# Neural-network predictions for materials that may not exist (not first-principles results)

Task: estimate the ML-r2SCAN, averaged at 300 K, over all directions result for Li2Ge4S9 [No. 44].
Answer: ⟨mh*⟩ 1.6 mₑ

Task: estimate the ML-r2SCAN result for SrRh2Si2O8 [P21/c].
Answer: hole effective mass 6 mₑ

Q: What does ML-r2SCAN+rVV10 give for sodium yttrium scandium sulfide (Na3Y2ScS6) [No. 12]?
A: The hole effective mass is 1.0 mₑ.

Task: estimate the ML-r2SCAN result for PbGa2O4 [Pnma].
Answer: hole effective mass 1.8 mₑ

Task: estimate the ML-r2SCAN+rVV10 result for sodium silver calcium bromide (NaAgCaBr4) [No. 74].
Answer: hole effective mass 2.4 mₑ

Q: What does ML-r2SCAN+rVV10 give for RbSbUTe3 [No. 63]?
A: The hole effective mass is 2.7 mₑ.

Task: estimate the ML-r2SCAN+rVV10 result for lithium bromide (LiBr) [No. 129].
Answer: hole effective mass 1.6 mₑ

Task: estimate the ML-r2SCAN+U result for calcium tantalum vanadium oxide (CaTa4VO12) [No. 1].
Answer: hole effective mass 20 mₑ

Task: estimate the ML-r2SCAN+rVV10 result for Ga8Si3GeTe4 [No. 2].
Answer: hole effective mass 0.4 mₑ

Task: estimate the ML-r2SCAN result for C18H17BrO4 [No. 2].
Answer: hole effective mass 11 mₑ

Task: estimate the ML-r2SCAN+rVV10 result for FrPbCl2Br [No. 140].
Answer: hole effective mass 0.26 mₑ

Task: estimate the ML-r2SCAN+rVV10 result for Sr(H2SO4)(HSO4)2 [P-1].
Answer: hole effective mass 19 mₑ

Q: What does ML-r2SCAN give for Sr2Zn2O2SeS [P3m1]?
A: The hole effective mass is 0.9 mₑ.

Task: estimate the ML-r2SCAN result for potassium strontium plutonium oxide (K3Sr2PuO6) [No. 12].
Answer: hole effective mass 18 mₑ

Task: estimate the ML-r2SCAN+rVV10 result for Bi2PbSe2S2 [P1].
Answer: hole effective mass 0.5 mₑ

Task: estimate the ML-r2SCAN result for rubidium potassium niobium oxide (RbKNb2O6) [No. 15].
Answer: hole effective mass 8 mₑ

Task: estimate the ML-r2SCAN+rVV10 result for calcium plutonium silver chloride (CaPuAg2Cl8) [No. 10].
Answer: hole effective mass 2.7 mₑ

Q: What does ML-r2SCAN give for calcium zirconium telluride (Ca2ZrTe4) [No. 55]?
A: The hole effective mass is 0.4 mₑ.

Q: What does ML-r2SCAN+rVV10 give for NaLi2NpHPbCl10 [No. 7]?
A: The hole effective mass is 7 mₑ.

Task: estimate the ML-r2SCAN+rVV10 result for C2H2LiAs3 [P-1].
Answer: hole effective mass 1.0 mₑ

Task: estimate the ML-r2SCAN+U result for PdScSbO6 [No. 2].
Answer: hole effective mass 3.2 mₑ

Q: What does ML-r2SCAN give for rubidium silver lead fluoride (RbAgPbF6) [No. 149]?
A: The hole effective mass is 37 mₑ.

Task: estimate the ML-r2SCAN+U result for yttrium manganese tin oxide (Y2Mn6SnO13) [No. 12].
Answer: hole effective mass 4 mₑ

Task: estimate the ML-r2SCAN result for cesium lead plutonium oxide (Cs2PbPu3O12) [No. 148].
Answer: hole effective mass 6 mₑ